1. Sr₄AsTe₂Br [I4/mmm, No. 139]: ML-r2SCAN+rVV10 electron band mass 0.4 m0
2. Hg₃Br₃ClF₂ [C2, No. 5]: ML-r2SCAN+rVV10 electron band mass 0.4 m0
3. SrZr4(PO4)6 [R-3]: ML-DFT (r2SCAN) electron band mass 13 m0
4. TiSe₃O₈ [Ia3̄, No. 206]: ML-r2SCAN+rVV10 electron band mass 1.9 m0
5. ZnBeZrCN₄ [Pmc2₁, No. 26]: ML-HSE06 with spin-orbit coupling where it matters electron band mass 1.1 m0
6. Ba₄NiMo₃SO₁₃ [P1, No. 1]: ML-DFT (r2SCAN) electron band mass 7 m0
7. K6Mo10O33 [P-1]: ML-DFT (r2SCAN) electron band mass 24 m0
8. Sr₃ZnI₂O₉ [P3m1, No. 156]: ML-DFT (r2SCAN) electron band mass 0.6 m0
9. KEuCrF₆ [P3̄1c, No. 163]: ML-r2SCAN+U electron band mass 11 m0
10. Si₁₇H₁₀N₄O₅ [C2/c, No. 15]: ML-r2SCAN+rVV10 electron band mass 1.9 m0
11. Sr10Cu6Ge2Ir3O24 [P-1]: ML-DFT (r2SCAN) electron band mass 8 m0
12. Na₃Mo₂PuS₆ [P1, No. 1]: ML-DFT (r2SCAN) electron band mass 14 m0
13. Ti3SnO8 [P2]: ML-r2SCAN+U electron band mass 1.7 m0
14. C₂₈H₁₆Cu₂Sr₈N₂O₁₀ [P1̄, No. 2]: ML-r2SCAN+rVV10 electron band mass 6 m0
15. LiNbO₂F₂ [P2₁/c, No. 14]: ML-DFT (r2SCAN) electron band mass 4 m0
16. CuSbHfSe₃ [P2₁/m, No. 11]: ML-DFT (r2SCAN) electron band mass 0.5 m0
17. dialuminium titanium pentaoxide [P1̄, No. 2]: ML-DFT (r2SCAN) electron band mass 5 m0
18. Sr2ZrSn2O8 [C2/m]: ML-DFT (r2SCAN) electron band mass 0.4 m0
19. LaAc4N5 [I4]: ML-DFT (r2SCAN) electron band mass 0.3 m0
20. Ra4W3Se10 [C2]: ML-r2SCAN+U electron band mass 2.3 m0
21. SnThTe₃ [Cmcm, No. 63]: ML-r2SCAN+rVV10 electron band mass 0.6 m0
22. Pa14Tl2S19O19 [P-1]: ML-DFT (r2SCAN) electron band mass 9 m0
23. Gd6FeI10 [P-1]: ML-r2SCAN+rVV10 electron band mass 8 m0
24. Tl₂ZnSiS₄ [I4̄, No. 82]: ML-r2SCAN+rVV10 electron band mass 0.5 m0
25. Cu₃TaSeS₃ [R3m, No. 160]: ML-DFT (r2SCAN) electron band mass 1.2 m0
26. SnSi₂O₆ [P3̄, No. 147]: ML-DFT (r2SCAN) electron band mass 0.5 m0
27. AgSr4(AsO4)3 [C2/m]: ML-DFT (r2SCAN) electron band mass 0.5 m0
28. MgAl₂Te₄ [I4̄, No. 82], carriers: electrons: ML-HSE06 with spin-orbit coupling where it matters, over all directions electron band mass 0.4 m0
29. Na₂ZnNpF₈ [P1̄, No. 2]: ML-DFT (r2SCAN) electron band mass 24 m0
30. Ac₂NI₃ [Ibam, No. 72]: ML-r2SCAN+rVV10 electron band mass 0.6 m0
31. LaCeMo₃S₅O₄ [Pba2, No. 32]: ML-DFT (r2SCAN) electron band mass 2.4 m0
32. Mn2ScSbO6 [C2/c]: ML-DFT (r2SCAN) electron band mass 0.4 m0